Estimates, from a fitted model

compound | ML-estimated total thermal conductivity [W/(m K)]
BeSiAs2: 63
Sr2SnTe2Se2: 0.68
BaCaSn: 1.06
Pr4Au2O9: 2.68
ErTa6Sn6 (P6/mmm): 7.8
K2TbBeF7: 1.29
Cs2KFe3F12: 1.78
Ag2CoMn3S8: 1.40
HfGeSe4: 1.23
K2PtSe2: 1.57
CuWSeO (P4/nmm): 2.53
AgSb3Te5 (P63/mcm): 0.55
Al0.59Ga0.41N: 35.0
MgHfN2: 11.4
CuCo0.52Sn1.48S4: 0.99
Cl13Cr2PbRb3: 0.62
H6N5Se4: 2.20
Cs3InS3: 0.62
Ce6HfTl3Ag9Se17: 0.466
Mo2HfTe3: 2.46
CaCd(CO3)2 (R-3): 3.65
CrP3: 9.0
Cs2YbSi2 (P-3m1): 0.98
Mg3S4: 2.75
Cs9Rb5SiAs3P3: 0.408
Cr9S8: 4.44
NaK2AlP2: 1.39
Ca1.004Mg0.982Mn0.003Al0.0016Fe0.0093C2O6: 5.7
LiMgH: 43.8
KDySb: 4.01
InSm3Te6: 0.65
La2Er2Ag2Se7: 0.86